# Machine-learning estimates for materials that may not exist

Formula	Space group	System	Functional	Remark	Result
MnAg$_3$Ga$_4$ (10$\bar{1}$1)	No. 164	-	ML-RPBE	-	adsorption energy of H by RPBE 0.26 eV
Nb$_3$Ge$_2$Ir$_7$S$_{18}$	No. 139	-	ML-r²SCAN+rVV10	-	estimated band gap 0.00 eV
interface of GaAs with Al$_{0.5625}$Ga$_{0.4375}$As$_{0.625}$P$_{0.375}$ on a (001) GaAs$_{0.75}$Sb$_{0.25}$ substrate	-	-	ML-HSE06 with spin–orbit coupling	this method failed a lab check	electron barrier from the first layer into the second 0.23 eV
V$_{12}$Re$_3$Ru (221)	No. 221	-	an ML model of the study of adsorption in HSE06+D4 (starting from r²SCAN's structures)	-	adsorption energy of N by HSE06+D4 -2.80 eV
Ti2In5 on c-BN(001)	-	-	ML-r2SCAN	-	interface energy 3.61 J/m²
InVO$_4$	No. 88	Mg$_{\mathrm{In}}$ defect	ML-HSE06	further charges may be stable	transition level above valence band (0/-1) 0.56 eV
ErGa$_3$/InAs(001) stack	-	-	ML-r²SCAN with HSE06 band edges	this method failed a lab check; 4f levels left out	electron barrier -0.60 eV
CdBe$_4$Se$_5$	No. 82	-	ML-r²SCAN+rVV10	-	shear modulus 41.9 GPa
Fe$_3$Al$_2$Se$_2$	No. 166	-	ML-r2SCAN	-	plasma frequency 2.15 eV
PC2N	Cm	-	ML-r²SCAN+rVV10	-	bulk modulus 34.1 GPa
Fm-3m CeO2(111) on F-43m BAs(111)B	-	-	ML-r²SCAN+rVV10 with HSE06 band edges	-	valence offset (film less substrate) -2.57 eV
WSi–amorphous ZrO$_2$ interface	-	-	ML-r2SCAN	a learned potential made the glass	unrelaxed work of separation 1.68 J/m²
interface between amorphous BScO$_3$ and Si	-	-	ML-r²SCAN with hybrid band edges	a learned potential made the glass; this method failed a lab check	electron barrier 2.11 eV
C$_{10}$H$_8$Br$_2$CuN$_2$	No. 15	V$_{\mathrm{Cu}}$ defect, growth conditions giving the lowest defect formation energy	ML-r²SCAN+rVV10 with HSE06 band edges	further charges may be stable	formation energy with Fermi level in mid gap 1.34 eV
Na$_2$MgGaSe$_5$	No. 36	-	ML-HSE06	-	estimated band gap 0.42 eV
Mg$_3$Al$_3$As$_2$PSe$_3$	No. 8	carriers: electrons	ML-HSE06 with spin-orbit coupling where it matters, over all directions	-	electron effective mass 0.33 electron masses
ML ZrS$_3$ on a Nb$_2$CS$_2$ electrode	-	-	ML-r²SCAN+rVV10	-	unrelaxed work of separation 0.29 J/m²
Hf$_2$(CN$_2$)N$_2$	No. 164	Al$_{\mathrm{Hf}}$ defect	an ML model of the study of a defect (r²SCAN, against HSE06's band edges)	further charges may be stable	defect's formation energy in mid-gap, under the growth that favours it 1.28 eV
CaCd$_2$Cl$_6$	No. 71	-	ML-r²SCAN+rVV10	-	estimated band gap 3.92 eV
amorphous In$_{0.59}$B$_{0.23}$Bi$_{0.18}$O$_{1.5}$	-	-	ML-r²SCAN+rVV10	a learned potential made the glass	formation energy -1.92 eV/atom
Ag2Ni3(HPO4)(PO4)2	C2	(110) surface	ML-r2SCAN	-	ionization energy 5.86 eV
amorphous Hf$_{0.54}$Ta$_{0.35}$Si$_{0.11}$O$_{2.17}$	-	-	ML-r²SCAN+rVV10	a learned potential made the glass	density 7.98 g/cm³
amorphous S$_{0.35}$Sn$_{0.28}$Se$_{0.27}$Si$_{0.1}$	-	-	ML-r2SCAN	a learned potential made the glass	static dielectric constant 18.3
Ni$_8$Pt	No. 164	-	ML-r2SCAN	-	bulk modulus 219 GPa